At the ML-r2SCAN + spin-orbit coupling level, C16H15S3O5 [P-1] shows a conduction-band spin-splitting constant α of 0.000 eV Å.

At the ML-r2SCAN + spin-orbit coupling level, Na5Se2O4F9 [C2/c, no. 15] shows a conduction-band spin-splitting constant α of 0.000 eV Å.

According to ML-r2SCAN + spin-orbit coupling, Sr3O2(OH)2 [R-3m, no. 166] has a conduction-band spin-splitting constant α of 0.000 eV Å.

At the ML-r2SCAN + spin-orbit coupling level, NaInP2Te6 [P4/m] shows a conduction-band spin-splitting constant α of 0.000 eV Å.

According to ML-r2SCAN + spin-orbit coupling, cerium(IV) molybdate [P-3m1, no. 164] has a conduction-band spin-splitting constant α of 0.000 eV Å.

According to ML-r2SCAN + spin-orbit coupling, Fe10H8Cl2O4S [P-1] has a conduction-band spin-splitting constant α of 0.000 eV Å.

According to ML-r2SCAN + spin-orbit coupling, Ca8AsN3Cl4 [R-3m] has a conduction-band spin-splitting constant α of 0.000 eV Å.

According to ML-r2SCAN + spin-orbit coupling, N40H24S2 [P-1, no. 2] has a conduction-band spin-splitting constant α of 0.000 eV Å.

At the ML-r2SCAN + spin-orbit coupling level, C8H12ClBO6 [Pmn21, no. 31] shows a conduction-band spin-splitting constant α of 0.060 eV Å.

According to ML-r2SCAN + spin-orbit coupling, NaBa6Nb(BO3)6 [R-3, no. 148] has a conduction-band spin-splitting constant α of 0.000 eV Å.

At the ML-r2SCAN + spin-orbit coupling level, Zn2MoO4(SO3) [P21, no. 4] shows a conduction-band spin-splitting constant α of 0.074 eV Å.

At the ML-r2SCAN + spin-orbit coupling level, ZnB2S4 [I-4, no. 82] shows a conduction-band spin-splitting constant α of 0.062 eV Å.

At the ML-r2SCAN + spin-orbit coupling level, InGa15N16 [Im-3m, no. 229] shows a conduction-band spin-splitting constant α of 0.000 eV Å.

At the ML-r2SCAN + spin-orbit coupling level, P12H13CdCl2N5 [P-1, no. 2] shows a conduction-band spin-splitting constant α of 0.000 eV Å.

At the ML-r2SCAN + spin-orbit coupling level, Ba4CuPd3Ru4F28 [P2] shows a conduction-band spin-splitting constant α of 0.062 eV Å.

According to ML-r2SCAN + spin-orbit coupling, Mg6P3Br2I [R-3m, no. 166] has a conduction-band spin-splitting constant α of 0.000 eV Å.

At the ML-r2SCAN + spin-orbit coupling level, HgZn3Se4 [P-43m, no. 215] shows a conduction-band spin-splitting constant α of 0.093 eV Å.

At the ML-r2SCAN + spin-orbit coupling level, In4Ti3S14 [C2/c] shows a conduction-band spin-splitting constant α of 0.000 eV Å.

According to ML-r2SCAN + spin-orbit coupling, Li8OAt3Cl3 [R-3m, no. 166] has a conduction-band spin-splitting constant α of 0.000 eV Å.

At the ML-r2SCAN + spin-orbit coupling level, K3Dy2InSe6 [C2/m, no. 12] shows a conduction-band spin-splitting constant α of 0.000 eV Å.

At the ML-r2SCAN + spin-orbit coupling level, HgGe(PO4)2 [C2/m, no. 12] shows a conduction-band spin-splitting constant α of 0.000 eV Å.

At the ML-r2SCAN + spin-orbit coupling level, Cs4Rb6Ni5H30 [Ima2, no. 46] shows a conduction-band spin-splitting constant α of 0.080 eV Å.

According to ML-r2SCAN + spin-orbit coupling, Ca3AlSb3 [Pnma, no. 62] has a conduction-band spin-splitting constant α of 0.000 eV Å.

At the ML-r2SCAN + spin-orbit coupling level, ScSH [Pmmn, no. 59] shows a conduction-band spin-splitting constant α of 0.000 eV Å.